Q: What does ML-r2SCAN meta-GGA give for the a-SiO2/a-HfO2 interface with La–Lu oxide interlayer (cation ratio 75:25) (remark: a learned potential made the glass; this method failed a lab check; the HfO2 is largely crystalline)?
A: The threshold-voltage change (ΔV_TH) is -0.544 V.

Q: What does ML-r2SCAN meta-GGA give for NbO_x-inserted amorphous SiO2/HfO2 at a cation dose of 3.6×10¹⁴ cm⁻² (remark: a learned potential made the glass; this method failed a lab check; the HfO2 is largely crystalline)?
A: The threshold-voltage change (ΔV_TH) is -0.238 V.

Task: estimate the ML-r2SCAN meta-GGA result for the a-SiO2/a-HfO2 interface with Yb–U oxide interlayer (cation ratio 75:25) (remark: a learned potential made the glass; this method failed a lab check; the HfO2 is largely crystalline).
Answer: threshold-voltage change (ΔV_TH) -0.146 V

Q: What does ML-r2SCAN meta-GGA give for the a-SiO2/a-HfO2 interface with Tl–Bi oxide interlayer (cation ratio 75:25) (remark: a learned potential made the glass; this method failed a lab check; the HfO2 is largely crystalline)?
A: The threshold-voltage change (ΔV_TH) is -1.100 V.

Task: estimate the ML-r2SCAN meta-GGA result for the a-SiO2/a-HfO2 interface with Ra–Sr oxide interlayer (cation ratio 75:25) (remark: a learned potential made the glass; this method failed a lab check; the HfO2 is largely crystalline).
Answer: threshold-voltage change (ΔV_TH) -1.187 V

Q: What does ML-r2SCAN meta-GGA give for amorphous SiO2/HfO2 with an oxide layer of 75% Nb and 25% Sc (remark: a learned potential made the glass; this method failed a lab check; the HfO2 is largely crystalline)?
A: The threshold-voltage change (ΔV_TH) is -0.144 V.

Q: What does ML-r2SCAN meta-GGA give for SiO2/HfO2 (amorphous, oxide dipole layer with Bi/In = 50/50, Bi + In dose: 10.9×10¹⁴ atoms/cm²) (remark: a learned potential made the glass; this method failed a lab check; the HfO2 is largely crystalline)?
A: The threshold-voltage change (ΔV_TH) is -0.465 V.

Q: What does ML-r2SCAN meta-GGA give for the a-SiO2/a-HfO2 interface with Ca–Yb oxide interlayer (cation ratio 50:50) (remark: a learned potential made the glass; this method failed a lab check; the HfO2 is largely crystalline)?
A: The threshold-voltage change (ΔV_TH) is -0.602 V.

Task: estimate the ML-r2SCAN meta-GGA result for the a-SiO2/a-HfO2 interface with Be–Ti oxide interlayer (cation ratio 75:25) (remark: a learned potential made the glass; this method failed a lab check; the HfO2 is largely crystalline).
Answer: threshold-voltage change (ΔV_TH) 0.117 V

Q: What does ML-r2SCAN meta-GGA give for SiO2/HfO2 (amorphous, oxide dipole layer with Al/La = 50/50, Al + La dose: 10.9×10¹⁴ atoms/cm²) (remark: a learned potential made the glass; this method failed a lab check; the HfO2 is largely crystalline)?
A: The threshold-voltage change (ΔV_TH) is -0.351 V.

Task: estimate the ML-r2SCAN meta-GGA result for SiO2/HfO2 (amorphous, oxide dipole layer with Be/Po = 50/50, Be + Po dose: 10.9×10¹⁴ atoms/cm²) (remark: a learned potential made the glass; this method failed a lab check; the HfO2 is largely crystalline).
Answer: threshold-voltage change (ΔV_TH) -0.630 V

Task: estimate the ML-r2SCAN meta-GGA result for the a-SiO2/a-HfO2 interface with Sc–Ti oxide interlayer (cation ratio 50:50) (remark: a learned potential made the glass; this method failed a lab check; the HfO2 is largely crystalline).
Answer: threshold-voltage change (ΔV_TH) -0.070 V

Task: estimate the ML-r2SCAN meta-GGA result for the a-SiO2/a-HfO2 interface with Ca–Te oxide interlayer (cation ratio 50:50) (remark: a learned potential made the glass; this method failed a lab check; the HfO2 is largely crystalline).
Answer: threshold-voltage change (ΔV_TH) -0.746 V

Task: estimate the ML-r2SCAN meta-GGA result for PaO_x-inserted amorphous SiO2/HfO2 at a cation dose of 3.6×10¹⁴ cm⁻² (remark: a learned potential made the glass; this method failed a lab check; the HfO2 is largely crystalline).
Answer: threshold-voltage change (ΔV_TH) -0.213 V

Q: What does ML-r2SCAN meta-GGA give for the a-SiO2/a-HfO2 interface with B–V oxide interlayer (cation ratio 75:25) (remark: a learned potential made the glass; this method failed a lab check; the HfO2 is largely crystalline)?
A: The threshold-voltage change (ΔV_TH) is -0.163 V.

Q: What does ML-r2SCAN meta-GGA give for amorphous SiO2/HfO2 with an oxide layer of 75% Na and 25% Dy (remark: a learned potential made the glass; this method failed a lab check; the HfO2 is largely crystalline)?
A: The threshold-voltage change (ΔV_TH) is -1.351 V.

Q: What does ML-r2SCAN meta-GGA give for the a-SiO2/a-HfO2 interface with Sr–Tl oxide interlayer (cation ratio 75:25) (remark: a learned potential made the glass; this method failed a lab check; the HfO2 is largely crystalline)?
A: The threshold-voltage change (ΔV_TH) is -1.190 V.

Task: estimate the ML-r2SCAN meta-GGA result for the a-SiO2/a-HfO2 interface with B–Pm oxide interlayer (cation ratio 75:25) (remark: a learned potential made the glass; this method failed a lab check; the HfO2 is largely crystalline).
Answer: threshold-voltage change (ΔV_TH) -0.295 V

Task: estimate the ML-r2SCAN meta-GGA result for the a-SiO2/a-HfO2 interface with La–Lu oxide interlayer (cation ratio 50:50) (remark: a learned potential made the glass; this method failed a lab check; the HfO2 is largely crystalline).
Answer: threshold-voltage change (ΔV_TH) -0.449 V

Task: estimate the ML-r2SCAN meta-GGA result for the a-SiO2/a-HfO2 interface with Mo–Pm oxide interlayer (cation ratio 75:25) (remark: a learned potential made the glass; this method failed a lab check; the HfO2 is largely crystalline).
Answer: threshold-voltage change (ΔV_TH) -0.324 V

Task: estimate the ML-r2SCAN meta-GGA result for the a-SiO2/a-HfO2 interface with Pm–W oxide interlayer (cation ratio 75:25) (remark: a learned potential made the glass; this method failed a lab check; the HfO2 is largely crystalline).
Answer: threshold-voltage change (ΔV_TH) -0.403 V

Q: What does ML-r2SCAN meta-GGA give for the a-SiO2/a-HfO2 interface with Sc–Po oxide interlayer (cation ratio 75:25) (remark: a learned potential made the glass; this method failed a lab check; the HfO2 is largely crystalline)?
A: The threshold-voltage change (ΔV_TH) is -0.556 V.

Q: What does ML-r2SCAN meta-GGA give for amorphous SiO2/HfO2 with an oxide layer of 50% Ba and 50% Sr (remark: a learned potential made the glass; this method failed a lab check; the HfO2 is largely crystalline)?
A: The threshold-voltage change (ΔV_TH) is -1.289 V.

Q: What does ML-r2SCAN meta-GGA give for amorphous SiO2/HfO2 with an oxide layer of 75% Pm and 25% Cs (remark: a learned potential made the glass; this method failed a lab check; the HfO2 is largely crystalline)?
A: The threshold-voltage change (ΔV_TH) is -0.868 V.